Surrogate-model predictions

Formula & Theory & Remark & Work of separation [J/m²] \\
\hline
YPd$_3$(111) deposited on CrB(021) & surrogate r2SCAN+rVV10 & - & 4.33 \\
Au(111) deposited on ZrRu(100) & surrogate r2SCAN+rVV10 & - & 3.72 \\
ScSe(100) deposited on Ge(100) & surrogate r2SCAN+rVV10 & this method failed a lab check: work of separation & 1.67 \\
P63/mmc Nb2AlC(10-10) on Pm-3m HfRu(110) & surrogate r2SCAN+rVV10 & - & 3.41 \\